# Estimates from a network trained on simulations

Mg replacing Y in Ca<sub>5</sub>Y<sub>2</sub>O<sub>8</sub> (space group No. 71) was studied in ML-r2SCAN with HSE06 band edges (remark: further charges may be stable), where its transition level above valence band (0/-1) equals 1.1 eV.

Within ML-r2SCAN with HSE06 band edges, the TiRu–silicon(110) interface (remark: this method failed a lab check) is found to have an electron barrier of 0.4 eV.

amorphous Ga<sub>15</sub>La<sub>40</sub>Te<sub>45</sub> was studied in ML-r2SCAN with HSE06's shift (remark: a learned potential made the glass; this method failed a lab check), where its predicted Tauc gap equals 1.8 eV.

Within ML-HSE06, F replacing O in HgCdO<sub>2</sub> (space group No. 166) (remark: further charges may be stable) is found to have a transition level above valence band (+1/0) of 1.8 eV.